Surrogate-model predictions

ML-r2SCAN+rVV10 run on orthorhombic ThSe2(001)/cubic BP(100) finished: interfacial work of separation = 1.5 J/m2
ML-r2SCAN+rVV10 run on Pm-3m TmAu(111) on Fm-3m NbN(100) finished: interfacial work of separation = 2 J/m2
ML-r2SCAN+rVV10 run on B1 HoAs(100)/orthorhombic ThSe2(100) (remark: this method failed a lab check: work of separation) finished: interfacial work of separation = 0.6 J/m2
ML-r2SCAN+rVV10 run on hexagonal Ti2AlC(0001)/cubic Laves phase LuIr2(110) finished: interfacial work of separation = 5 J/m2
ML-r2SCAN+rVV10 run on I41/a CaMoO4(101) on P-3m1 SrZn2As2(10-11) finished: interfacial work of separation = 0.7 J/m2
ML-r2SCAN+rVV10 run on orthorhombic CrB(010)/cubic BaSe(100) (remark: this method failed a lab check: work of separation) finished: interfacial work of separation = 1.3 J/m2
ML-r2SCAN+rVV10 run on tetragonal CuAlSe2(110)/hexagonal CrSi2(10-10) finished: interfacial work of separation = 1.5 J/m2
ML-r2SCAN+rVV10 run on orthorhombic NiGe(001)/cubic TmAu(100) finished: interfacial work of separation = 3.2 J/m2
ML-r2SCAN+rVV10 run on Fd-3m ScNi2(110) on Fd-3m ZrW2(110) finished: interfacial work of separation = 4.8 J/m2
ML-r2SCAN+rVV10 run on cubic LaPt2(110)/MgCu2-type HfMo2(100) finished: interfacial work of separation = 4 J/m2
ML-r2SCAN+rVV10 run on monoclinic Pt3Si(110)/cubic ZrIr3(100) finished: interfacial work of separation = 4.7 J/m2
ML-r2SCAN+rVV10 run on cubic VN(100)/cubic ScPd3(100) finished: interfacial work of separation = 2.7 J/m2
ML-r2SCAN+rVV10 run on C49 HfGe2(001)/body-centered cubic Li(100) finished: interfacial work of separation = 1.9 J/m2
ML-r2SCAN+rVV10 run on tetragonal Ba2Nb5O9(001)/tetragonal V8N(100) finished: interfacial work of separation = 2.7 J/m2
ML-r2SCAN+rVV10 run on orthorhombic Cu2GeTe3(121)/cubic ZrIr3(111) finished: interfacial work of separation = 2.6 J/m2
ML-r2SCAN+rVV10 run on cubic CeO2(111)/rhombohedral BiI3(0001) finished: interfacial work of separation = 0.3 J/m2
ML-r2SCAN+rVV10 run on tetragonal W2B(001)/pyrite CuS2(100) finished: interfacial work of separation = 4.7 J/m2
ML-r2SCAN+rVV10 run on Mn5Si3-type Ti5Si3(10-10)/hexagonal Pt2Ge(10-10) finished: interfacial work of separation = 4.7 J/m2
ML-r2SCAN+rVV10 run on R-3 ZnSnF6(01-12) on R-3c Ga2O3(01-12) finished: interfacial work of separation = 1 J/m2
ML-r2SCAN+rVV10 run on rock-salt NbN(100)/cubic Mg2Ge(110) (remark: this method failed a lab check: work of separation) finished: interfacial work of separation = 1.5 J/m2
ML-r2SCAN+rVV10 run on monoclinic Te2O5(10-1)/tetragonal SnO2(100) finished: interfacial work of separation = 1.9 J/m2
ML-r2SCAN+rVV10 run on TaSi2(10−11) (C40 type) covered by Sr(001) (remark: this method has passed no lab check, and failed one on pairs that react) finished: interfacial work of separation = 1.9 J/m2
ML-r2SCAN+rVV10 run on chalcopyrite CuBS2(101)/hexagonal AlN(11-20) finished: interfacial work of separation = 1.2 J/m2
ML-r2SCAN+rVV10 run on cubic CdF2(110)/orthorhombic Bi2MoO6(120) finished: interfacial work of separation = 1 J/m2